We used a machine-learned model to estimate what the named method would give for every value below; these are not calculations or measurements. Some random noise has been added.

Result for Na(110) on LaAlO3(10-10) with fluorine at a coverage of 1.36 ML where the two meet (remark: this method failed a lab check: a work of adhesion's change between two substrates), ML-r²SCAN+rVV10 level, relaxed work of separation (impurity left on the energetically preferred surface): 1.1 J/m2.
For reference, the ML-r2SCAN segregation energy (negative when the best interface site is more stable than a site inside the semiconductor) for the Fe_i defect in the interfacial region of Lu/Si(001) (remark: an idealized interface) is about -2.4 eV.
Our ML-r2SCAN estimate of the bulk-to-interface transfer energy (dopant energy at the best interface site minus that in the semiconductor) for a single gold interstitial in the interfacial region of Zr2Ag/Ge(001) (remark: an idealized interface) is -2.93 eV.
The value we adopt for the ML-HSE06 pair binding energy (> 0 is attractive) for neutral defects of H on C's site next to W on Si's site in 4H-SiC (P63mc) is about 2.2 eV.
With the ML-r2SCAN functional, the interfacial segregation energy (energy at the preferred interface site, taking the semiconductor interior as zero) for interstitial aluminum located at the SiGe(110)/TiSi2 boundary (remark: an idealized interface) works out to -2.3 eV.
The binding energy of the complex (neutral pair from neutral constituents, isolated defects minus complex) that ML-HSE06 assigns to an Ag–Co defect pair (Ag_Ge–Co_Si) in zinc-blende Si0.5Ge0.5 (ordered arrangement of the alloy atoms) is 0.6 eV.
For the interfacial segregation energy (energy at the preferred interface site, taking the semiconductor interior as zero) of selenium occupying one Si site at the TiGa3/Si(001) interface (remark: an idealized interface), ML-r2SCAN yields -1.2 eV.
The ML-HSE06 result for the pair binding energy for neutral pair from neutral constituents (energy released on pairing) of a vacancy of Cd next to Sb on Cd's site in zinc-blende CdTe (F-43m) is 1.5 eV.
The ML-HSE06 prediction for the E<sub>b</sub> for neutral defects (isolated defects minus complex) of an oxygen dopant on a carbon site complexed with nitrogen at an interstitial site in 3C-SiC is 3.06 eV.
This section concerns Sc(0001) deposited over 12.4 atoms/nm² of fluorine on bixbyite-type In2O3(110) (remark: not checked against measurements), whose relaxed work of adhesion in ML-r2SCAN is 4.63 J/m2.
